# Predictions of a model fitted to DFT for possibly hypothetical materials (not calculations)

[ML-r2SCAN] Sr impurity in Ti at T = 450 K: free energy of segregation to grain boundaries = -0.51 eV
[ML-r2SCAN] Li in Ir at 450 K: free energy of segregation to grain boundaries = -0.40 eV
[ML-r2SCAN] H in Ni at 650 K: free energy of segregation to grain boundaries = -0.28 eV
[ML-r2SCAN] Bi impurity in Pd at T = 600 K: free energy of segregation to grain boundaries = -0.41 eV
[ML-r2SCAN] Sn impurity in HCP Co at T = 650 K: free energy of segregation to grain boundaries = -0.56 eV
[ML-r2SCAN] Mn impurity in Cu at T = 800 K: free energy of segregation to grain boundaries = -0.23 eV
[ML-r2SCAN] Se impurity in HCP Co at T = 450 K: free energy of segregation to grain boundaries = -0.75 eV
[ML-r2SCAN] La in Ni at 850 K: free energy of segregation to grain boundaries = -2.19 eV